Estimates, from a fitted model

For each compound: ML-estimated out-of-plane lattice constant [Å]; ML-estimated isotropic shear modulus [GPa]; ML-estimated ΔH_f [eV/atom]
P4/nmm EuSI: 10.06 15.4 -1.9
P6/mmm BaAl<sub>9</sub>Ag<sub>2</sub>: 6.70 39.0 -0.19
I4/mmm Pr2O: 10.21 33.3 -2.0
I4/mmm YbMn2O2: 10.18 61 -2.1
I4/mmm SmGa2Pd5: 13.75 50 -0.79
P4/nmm HZnF: 5.37 20.8 -1.3
I4/mmm TeNi2P2: 12.76 36.9 -0.38
R3m Zr<sub>0.45</sub>Ta<sub>0.55</sub>S<sub>2</sub>: 16.40 27.8 -1.4
I4/mmm CeSiB2Pd2: 8.28 67 -0.69
P4/mbm K3TiF7: 6.88 14.9 -3.3
P4/ncc Ga<sub>5</sub>B<sub>2</sub>C<sub>5</sub>: 17.36 86 0.09
R-3m Mg<sub>2</sub>ZnClO<sub>2</sub>: 30.40 49.9 -2.4
I41cd SrNi2V2S8: 9.17 22.2 -1.0
P6<sub>3</sub> K<sub>2</sub>TeSe<sub>3</sub>O<sub>12</sub>: 12.48 15.7 -1.2
glaserite-type Rb<sub>3</sub>LuV<sub>2</sub>O<sub>8</sub>: 7.52 25.9 -2.7
P-3m1 Bi<sub>2.77</sub>Sb<sub>0.15</sub>Te<sub>1.01</sub>Pb<sub>0.02</sub>Se<sub>1.73</sub>S<sub>0.32</sub>: 28.78 18.3 -0.28
I4/mmm EuFe2Sb2: 11.21 24.8 -0.46